Machine-learning estimates, not calculations

- C15 NdPt2(111) deposited on orthorhombic Mo2C(010): surrogate r2SCAN+rVV10 work of separation 3.9 J/m²
- hexagonal MoC(10-10) deposited on orthorhombic Sb2Se3(100): surrogate r2SCAN+rVV10 (remark: this method failed a lab check: work of separation) work of separation 1 J/m²
- pyrochlore Bi2Ir2O7(110) deposited on pyrochlore Ca2Ta2O7(110): surrogate r2SCAN+rVV10 (remark: this method failed a lab check: work of separation) work of separation 3 J/m²
- orthorhombic perovskite NaMgF3(001) deposited on cubic BaF2(110): surrogate r2SCAN+rVV10 work of separation 0.5 J/m²
- orthorhombic AlO2H(100) deposited on orthorhombic InVO4(010): surrogate r2SCAN+rVV10 work of separation 0.6 J/m²
- cubic AlP(110) deposited on tetragonal ZnGeAs2(110): surrogate r2SCAN+rVV10 work of separation 1.9 J/m²
- cubic LaRu2(100) deposited on orthorhombic perovskite NaMgF3(010): surrogate r2SCAN+rVV10 (remark: this method failed a lab check: work of separation) work of separation 0.9 J/m²
- P4/mmm PdHg(101) on P63mc CdBr2(0001): surrogate r2SCAN+rVV10 (remark: this method failed a lab check: work of separation) work of separation 0.4 J/m²